Machine-learning estimates, not calculations

Within ML-estimated r2SCAN+rVV10, tetragonal Zr3Te(100)/tetragonal ZnGa2Se4(100) (remark: this method failed a lab check: work of separation) is found to have a work of separation per unit area of 2.25 J m-2.
Within ML-estimated r2SCAN+rVV10, orthorhombic SrZnO2(001)/hexagonal BN(0001) is found to have a work of separation per unit area of 0.58 J m-2.
Within ML-estimated r2SCAN+rVV10, orthorhombic YGe3(001)/1T-PdTe2(0001) is found to have a work of separation per unit area of 1.24 J m-2.
Within ML-estimated r2SCAN+rVV10, cubic MgAl2O4(110)/orthorhombic LaScO3(100) is found to have a work of separation per unit area of 2.83 J m-2.
Within ML-estimated r2SCAN+rVV10, orthorhombic Ru5Si3(010)/rhombohedral Sb(01-15) is found to have a work of separation per unit area of 2.25 J m-2.
I4/mmm Mn2Au(001) on Fm-3m HfN(100) was studied in ML-estimated r2SCAN+rVV10, where its work of separation per unit area equals 3.59 J m-2.
orthorhombic RuB2(110)/fcc Rh(111) was studied in ML-estimated r2SCAN+rVV10, where its work of separation per unit area equals 4.55 J m-2.
Within ML-estimated r2SCAN+rVV10, bcc Ta(110)/trigonal HfTe2(0001) is found to have a work of separation per unit area of 1.55 J m-2.
Within ML-estimated r2SCAN+rVV10, Pm-3m LaMg(110) on P6322 Ni3N(10-11) is found to have a work of separation per unit area of 3.47 J m-2.
Within ML-estimated r2SCAN+rVV10, P212121 KAs(001) on P-3m1 SnSe2(0001) is found to have a work of separation per unit area of 0.59 J m-2.
Within ML-estimated r2SCAN+rVV10, CuPd(110) on PdSi(011) (MnP structure) (remark: this method has passed no lab check, and failed one on pairs that react) is found to have an interface separation energy of 3.19 J m-2.
trigonal HfTe2(0001)/tetragonal TaP(001) was studied in ML-estimated r2SCAN+rVV10, where its work of separation per unit area equals 1.92 J m-2.
Re(0001) on an ilmenite-type MgTiO3(0001) substrate was studied in ML-estimated r2SCAN+rVV10 (remark: this method failed a lab check: a work of adhesion's change between two substrates), where its interface separation energy equals 0.94 J m-2.
Within ML-estimated r2SCAN+rVV10, trigonal TiTe2(0001)/tetragonal FePd(001) is found to have a work of separation per unit area of 1.89 J m-2.
Within ML-estimated r2SCAN+rVV10, Im-3m Mo(110) on P6/mmm La10Si8O3(10-10) is found to have a work of separation per unit area of 2.98 J m-2.
GaSe(0001) (P63/mmc)/tetragonal CaMoO4(112) was studied in ML-estimated r2SCAN+rVV10, where its work of separation per unit area equals 0.27 J m-2.
Within ML-estimated r2SCAN+rVV10, tetragonal AgGaS2(101)/rhombohedral SrCN2(11-20) is found to have a work of separation per unit area of 0.92 J m-2.
Within ML-estimated r2SCAN+rVV10, Pm-3m LaPb3(111) on P63/mmc Ti2GaC(0001) is found to have a work of separation per unit area of 2.84 J m-2.
Within ML-estimated r2SCAN+rVV10, bcc Mo(100)/enargite Cu3AsS4(110) (remark: this method failed a lab check: work of separation) is found to have a work of separation per unit area of 3.56 J m-2.
Within ML-estimated r2SCAN+rVV10, tetragonal Fe2B(001)/cubic ScS(100) is found to have a work of separation per unit area of 2.83 J m-2.
P4/mmm MnGa(001) on Pnna GeAsSe(001) was studied in ML-estimated r2SCAN+rVV10 (remark: this method failed a lab check: work of separation), where its work of separation per unit area equals 1.76 J m-2.
Within ML-estimated r2SCAN+rVV10, I41/a SrMoO4(001) on F-43m SiGe(110) is found to have a work of separation per unit area of 0.74 J m-2.
CuAu(101) on an andalusite-type Al2SiO5(101) substrate was studied in ML-estimated r2SCAN+rVV10 (remark: this method failed a lab check: a work of adhesion's change between two substrates), where its interface separation energy equals 0.71 J m-2.
Within ML-estimated r2SCAN+rVV10, orthorhombic Y4C5(010)/hexagonal LaCu2(10-11) is found to have a work of separation per unit area of 2.23 J m-2.